These calculated values have been blurred a little, so none is exact

| Formula | Space group | System | Functional | Remark | Result |
|---|---|---|---|---|---|
| SiGe, ordered as zinc blende (the real alloy is random) | - | V_Si-F_i pair | approximate HSE06 | v_Si–F_i(-2) can rearrange into a lower defect; F_i can rearrange into a lower defect | pair binding energy for a Fermi level at the conduction band's bottom 0.54 eV |
| CaF2 | Fm-3m | Ge migration by the interstitial mechanism, fluorite-type, charge 0 | approximate r2SCAN | - | activation energy for migration (in all three dimensions) 1.21 eV |
| molybdenite (MoS2) | P63/mmc | complex of N in place of one S atom and a S vacancy | approximate HSE06 | - | E_B (neutral) 0.75 eV |
| monoclinic HfO2 | P21/c | tin on the hafnium site beside a N_O substitution | approximate HSE06 | - | transition level above valence band (+2/+1) 1.64 eV |